Na4Sc3AsS8 (R-3m, rhombohedral), (11-20) surface plane, from the bulk band edges by ML-DFT-HSE06 -> ionization energy 5.30 eV
FeTi36Te35 (P-6m2), (10-11) surface by an ML model of the study of adsorption in HSE06+D4 (starting from r²SCAN's structures) -> CO adsorption energy (HSE06+D4) -2.56 eV
Rb3PS4 (Pnma, orthorhombic), (010) surface plane by ML-r²SCAN+rVV10 -> ionization energy 3.89 eV
amorphous Al–Ca–O–N (31.4 at.% Al, 16.9 at.% Ca, 26.9 at.% O and 24.8 at.% N) by ML-r²SCAN+rVV10 (remark: a learned potential made the glass) -> formation energy E_f -2.29 eV/atom
amorphous Ge–Sr–O–N (30 at.% Ge, 9.5 at.% Sr, 43 at.% O and 17.6 at.% N) by ML-DFT-r2SCAN (remark: a learned potential made the glass) -> energy of formation -1.85 eV/atom
K8Mg9Cd2Sn3P14 (Pnnm, orthorhombic), (110) surface plane by ML-DFT-r2SCAN -> ionization energy 3.06 eV
calcium cobalt oxide Ca2Co3O8 (C2/m, monoclinic) by ML-r²SCAN, quasi-harmonic to first order -> direction-averaged linear expansion coefficient αL(300 K) computed with the r2SCAN functional 6.9 ppm/K
GaSb(001) covered by VRh3 by ML-r²SCAN with HSE06 band edges (remark: this method failed a lab check) -> barrier height ΦBn 0.50 eV
Cs12KBaPH8S6 (Cm), (31-2) surface, from the bulk band edges by ML-DFT-HSE06 -> ionization energy 3.33 eV
orthorhombic YSi(001)/orthorhombic CaTiO3(010) by ML-r²SCAN+rVV10 with HSE06 band edges (remark: this method failed a lab check) -> barrier height ΦBn 0.20 eV
aluminum nitride AlN (P63mc, hexagonal), Ni dopant on an Al site (Ni_Al) by ML-DFT-HSE06 (remark: further charges may be stable) -> ε(+/0) − Ev 0.44 eV
Au-In-Ga compound AuInGa (F-43m, cubic), (Au_In + In_Au) defect complex, charge: 0 by ML-DFT-r2SCAN -> site-exchange energy for two neighboring atoms 0.95 eV
RuAl(110) on NaTaO3(010) (orthorhombic perovskite structure) by ML-r²SCAN+rVV10 with HSE06 band edges -> barrier height ΦBn 0.36 eV
rubidium zinc sulfide Rb6ZnS4 (P63mc, hexagonal) by ML-r²SCAN+rVV10 -> electron effective mass 0.36 m0
NaTaO3/Ba0.5Sr0.5TiO3 on LaGaO3(001) by an ML model of a dielectric-dependent hybrid + spin-orbit coupling (remark: this method failed a lab check) -> electron barrier from NaTaO3 into Ba0.5Sr0.5TiO3 -0.48 eV
K3NbSe4 (Pnma), Cr on Nb's site, in the growth that favours it most by ML-r²SCAN+rVV10 with HSE06 band edges (remark: further charges may be stable) -> defect formation enthalpy with the Fermi energy at midgap 0.32 eV
Pt alloyed with Sc (T = 650 K) by ML-DFT-r2SCAN -> Gibbs free energy of grain boundary segregation -0.14 eV
Mo2C on Ge(110) by ML-r²SCAN with HSE06 band edges (remark: this method failed a lab check) -> barrier height ΦBn 0.48 eV
amorphous Si–Ga–La–O (22.1 at.% Si, 9.6 at.% Ga, 3.9 at.% La and 64.4 at.% O) by ML-r²SCAN+rVV10 (remark: a learned potential made the glass) -> formation energy E_f -2.82 eV/atom
Nd3MgO (Pm-3m), (111) surface by ML-r²SCAN+rVV10 -> WF 3.54 eV
fcc Al, isolated Pd impurity by ML-DFT-r2SCAN -> E_sol relative to the pure solute element -1.48 eV
UP2O6F2 (P-3m1), (0001) surface by ML-DFT-r2SCAN -> surface formation energy 0.18 J/m^2
Ru(0001) on CaO(110) by ML-r²SCAN+rVV10 with HSE06 band edges -> barrier height ΦBn 2.23 eV
Cu2CdP8 (P-1), interstitial H by an ML model of the study of a defect (r²SCAN, against HSE06's band edges) (remark: further charges may be stable) -> formation energy of the defect with the Fermi level at mid-gap, under growth conditions that favour it 1.31 eV
Rb2TeF6 (I4/m, tetragonal), Cl dopant on a Te site (Cl_Te) by ML-DD-RSH-CAM (remark: further charges may be stable) -> ε(+/0) − Ev 3.05 eV
cobalt iridium arsenide CoIrAs6 (C2/m, monoclinic), (11-2) surface plane by ML-RPBE -> RPBE-calculated adsorption energy E_ads for CO -1.41 eV
amorphous Ge76Al19La5 oxide by an ML model of a learned potential -> volumetric mass density 3.39 g/cm^3
bcc Ta, isolated Ir impurity by ML-DFT-r2SCAN -> E_sol relative to the pure solute element -1.91 eV
β-Al1.25In0.5Ga0.25O3/β-Al1.5In0.5O3 heterojunction (substrate: β-Al0.75Ga1.25O3(010)) by an ML model of a dielectric-dependent hybrid + spin-orbit coupling (remark: this method failed a lab check) -> hole barrier from β-Al1.25In0.5Ga0.25O3 into β-Al1.5In0.5O3 0.11 eV
amorphous Cu59Ni36Si5 oxide by ML-r²SCAN+rVV10 (remark: a learned potential made the glass) -> volumetric mass density 5.50 g/cm^3
two-layer YS2Se by ML-r²SCAN+rVV10 (remark: this method failed a lab check) -> W_sep 0.359 J/m^2
zirconium antimonide Zr2Sb (P-62m, hexagonal) by ML-DFT-r2SCAN -> compression modulus 115 GPa